Machine-learning estimates, not calculations

Crystal	Space group	Case	Method	Result
wurtzite AlN	P63mc	B on Al's site next to Mn on Al's site	ML-estimated DFT-HSE06	binding energy of the complex (B_Al^{×} + Mn_Al^{••} → (B_Al-Mn_Al)^{••}, isolated defects minus complex) 0.45 eV
rutile TiO2	P42/mnm	Sn on Ti's site next to interstitial N	ML-DFT-HSE06	binding energy of the complex (neutral defects, isolated defects minus complex) -0.09 eV
rutile germanium dioxide	-	Al at the Ge position adjacent to C at the O position	ML-DFT-HSE06	binding energy of the complex (Al_Ge′ + C_O^{••••} → (Al_Ge-C_O)^{•••}, isolated defects minus complex) 2.01 eV
θ-alumina	#12	Li at the Al position adjacent to an interstitial Cl atom	estimated DFT-HSE06	binding energy of the complex (neutral defects, isolated defects minus complex) 3.55 eV
2H-molybdenum disulfide	-	Sb at the Mo position adjacent to Si at the Mo position	surrogate DFT-HSE06	binding energy of the complex (p-type limit, EF = Ev, isolated defects minus complex) 0.2 eV
bixbyite indium oxide	#206	As at the O position adjacent to Li at the In position	ML-estimated DFT-HSE06	binding energy of the complex (As_O^{•••} + Li_In′′ → (As_O-Li_In)^{•}, isolated defects minus complex) 4.19 eV
cubic carbon	#227	Au-vacancy complex	ML-DFT-HSE06	binding energy of the complex (Au_C′′ + V_C′′ → (Au_C-V_C)′′′′, isolated defects minus complex) 5.91 eV
zinc blende gallium arsenide	-	Cl at the As position adjacent to an interstitial Fe atom	estimated DFT-HSE06	binding energy of the complex (Cl_As^{••} + Fe_i^{×} → (Cl_As-Fe_i)^{••}, isolated defects minus complex) 0.22 eV
tetragonal rutile tin dioxide	-	In at the Sn position adjacent to P at the Sn position	ML-predicted DFT-HSE06	binding energy of the complex (In_Sn^{×} + P_Sn^{•} → (In_Sn-P_Sn)^{•}, isolated defects minus complex) 0.63 eV
zinc blende Si0.5Ge0.5	#216	Si vacancy adjacent to an interstitial C atom, long-range-ordered alloy	estimated DFT-HSE06	binding energy of the complex (neutral defects, isolated defects minus complex) 2.43 eV
monoclinic ordered Hf0.5Zr0.5O2	#7	Be at the Zr position adjacent to Ta at the Zr position, long-range-ordered alloy	ML-predicted DFT-HSE06	binding energy of the complex (Be_Zr^{••} + Ta_Zr^{•} → (Be_Zr-Ta_Zr)^{•••}, isolated defects minus complex) 0.1 eV
α-quartz silica	-	Al at the Si position adjacent to the Si vacancy	ML-predicted DFT-HSE06	binding energy of the complex (Al_Si′ + V_Si′ → (Al_Si-V_Si)′′, isolated defects minus complex) 0.69 eV
β-silicon nitride	#176	K at the Si position adjacent to O at the N position	estimated DFT-HSE06	binding energy of the complex (K_Si′′′ + O_N^{•} → (K_Si-O_N)′′, isolated defects minus complex) 3.88 eV
romarchite (tin monoxide)	-	In at the Sn position adjacent to In at the Sn position	ML-estimated DFT-HSE06	binding energy of the complex (In_Sn′ + In_Sn′ → (In_Sn-In_Sn)′′, isolated defects minus complex) -0.23 eV
monoclinic hafnium oxide	-	N at the O position adjacent to an interstitial vanadium atom	ML-predicted DFT-HSE06	binding energy of the complex (N_O′ + vanadium_i^{••} → (N_O-vanadium_i)^{•}, isolated defects minus complex) 1.05 eV
antiferrodistortive strontium titanate	-	P at the O position adjacent to an interstitial C atom	estimated DFT-HSE06	binding energy of the complex (P_O^{•••} + C_i^{••••} → (P_O-C_i)^{•••••••}, isolated defects minus complex) 0.13 eV